Properties predicted by machine learning (not first-principles results):

| compound | space group | method | result |
|---|---|---|---|
| Sr3K2H7I5 | No. 5 | ML-hybrid DFT (HSE06) | predicted band gap 4.9 eV |
| SiO2(101) [I-42d] grown on tetragonal AgAlSe2(103) | - | ML-r2SCAN+rVV10 with HSE06 band edges | valence offset (film less substrate) -3.5 eV |